Machine-learning estimates, not calculations

ML-estimated r²SCAN+rVV10 gives the NbAs(103) (I4_1md)/MgTe(10-10) (P6_3mc) interface (remark: this method failed a lab check: work of separation) a work of separation (WoS) of 0.66 J/m². ML-estimated r²SCAN+rVV10 gives the V3Ge(100) (Pm-3n)/TiSi2(010) (Cmcm) interface a work of separation (WoS) of 3.7 J/m². ML-estimated r²SCAN+rVV10 predicts that Pm-3m MgAu(110) on P6/mmm FeSn(10-10) has a work of separation (WoS) of 1.76 J/m². ML-estimated r²SCAN+rVV10 gives the GaAs(100) (F-43m)/XeF2(101) (I4/mmm) interface a work of separation (WoS) of 1.13 J/m². ML-estimated r²SCAN+rVV10 gives the Ir2P(100) (Fm-3m)/ZnCN2(110) (I-42d) interface (remark: this method failed a lab check: work of separation) a work of separation (WoS) of 1.28 J/m². ML-estimated r²SCAN+rVV10 gives Re(0001) on a Ti-terminated Ti5Si3(10−11) substrate (remark: this method has passed no lab check, and failed one on pairs that react) an interfacial cleavage energy of 4.4 J/m². ML-estimated r²SCAN+rVV10 gives Pnma CoB(210) on Fm-3m Co(100) a work of separation (WoS) of 4.18 J/m². ML-estimated r²SCAN+rVV10 gives the Mg(0001) (P6_3/mmc)/Ca4As2O(101) (I4/mmm) interface (remark: this method failed a lab check: work of separation) a work of separation (WoS) of 0.83 J/m². ML-estimated r²SCAN+rVV10 gives the TbHg(110) (Pm-3m)/Sc2C(0001) (P-3m1) interface a work of separation (WoS) of 2.24 J/m². ML-estimated r²SCAN+rVV10 predicts that Cu3Au(111) on a CaCO3(10−14) substrate (remark: this method failed a lab check: a work of adhesion's change between two substrates) has an interfacial cleavage energy of 0.64 J/m². ML-estimated r²SCAN+rVV10 gives the LaNi2(100) (Fd-3m)/GeAsSe(001) (Pnna) interface (remark: this method failed a lab check: work of separation) a work of separation (WoS) of 2.1 J/m². ML-estimated r²SCAN+rVV10 predicts that the Ag(110) (Fm-3m)/ScPd3(111) (Pm-3m) interface has a work of separation (WoS) of 2.45 J/m². ML-estimated r²SCAN+rVV10 predicts that the PtSe2(0001) (P-3m1)/ScAlO3(110) (Pnma) interface (remark: this method failed a lab check: work of separation) has a work of separation (WoS) of 0.37 J/m². ML-estimated r²SCAN+rVV10 predicts that I4/mmm In(001) on Fm-3m VN(100) has a work of separation (WoS) of 0.81 J/m². ML-estimated r²SCAN+rVV10 predicts that P42/mnm SnO2(110) on Fm-3m KH(110) has a work of separation (WoS) of 1.55 J/m². ML-estimated r²SCAN+rVV10 predicts that Fm-3m TbTe(100) on P6/mmm NdGa2(0001) has a work of separation (WoS) of 1.63 J/m². ML-estimated r²SCAN+rVV10 predicts that Pnma BaH2(001) on I4/mmm Ca4As2O(101) has a work of separation (WoS) of 0.87 J/m². ML-estimated r²SCAN+rVV10 gives the ThSe(100) (Fm-3m)/HfIr3(100) (Pm-3m) interface a work of separation (WoS) of 3.7 J/m². ML-estimated r²SCAN+rVV10 gives the Ti2O3(11-20) (R-3c)/GeSe(100) (Pnma) interface (remark: this method failed a lab check: work of separation) a work of separation (WoS) of 0.59 J/m². ML-estimated r²SCAN+rVV10 gives the Cu3Sn(100) (Pmmn)/BaAgSb(0001) (P6_3/mmc) interface (remark: this method failed a lab check: work of separation) a work of separation (WoS) of 0.76 J/m². ML-estimated r²SCAN+rVV10 gives the YPd3(100) (Pm-3m)/PbTiO3(110) (Pm-3m) interface (remark: this method failed a lab check: work of separation) a work of separation (WoS) of 2.12 J/m². ML-estimated r²SCAN+rVV10 predicts that the Cu(111) (Fm-3m)/NaInS2(10-11) (R-3m) interface (remark: this method failed a lab check: work of separation) has a work of separation (WoS) of 0.97 J/m². ML-estimated r²SCAN+rVV10 predicts that the LiTl(100) (Pm-3m)/NdAlO3(01-12) (R-3c) interface (remark: this method failed a lab check: work of separation) has a work of separation (WoS) of 1.37 J/m². ML-estimated r²SCAN+rVV10 gives R-3m Al4C3(0001) on P63/mmc InGaO3(0001) a work of separation (WoS) of 1.29 J/m². ML-estimated r²SCAN+rVV10 gives Rh(111) on a Mo-terminated Mo3Si(001) substrate (remark: this method has passed no lab check, and failed one on pairs that react) an interfacial cleavage energy of 4.37 J/m². ML-estimated r²SCAN+rVV10 predicts that the Sc2C(0001) (P-3m1)/CoSn2(110) (I4/mcm) interface has a work of separation (WoS) of 2.48 J/m². ML-estimated r²SCAN+rVV10 gives the W5Si3(110) (I4/mcm)/P2O5(100) (Pnma) interface (remark: this method failed a lab check: work of separation) a work of separation (WoS) of 0.71 J/m². ML-estimated r²SCAN+rVV10 predicts that P63/mmc Re(0001) on P6/mmm TaB2(10-11) has a work of separation (WoS) of 4.11 J/m². ML-estimated r²SCAN+rVV10 gives Pm-3m LaAlO3(110) on Pnnm PtO2(100) a work of separation (WoS) of 3.19 J/m². ML-estimated r²SCAN+rVV10 predicts that the PdS2(001) (Pbca)/Sb2S3(100) (Pnma) interface has a work of separation (WoS) of 0.27 J/m². ML-estimated r²SCAN+rVV10 predicts that Im-3m V(100) on I-43d Bi4Ge3O12(100) (remark: this method failed a lab check: work of separation) has a work of separation (WoS) of 3.07 J/m². ML-estimated r²SCAN+rVV10 gives the Ru(0001) (P6_3/mmc)/ScRh3(100) (Pm-3m) interface a work of separation (WoS) of 4.87 J/m².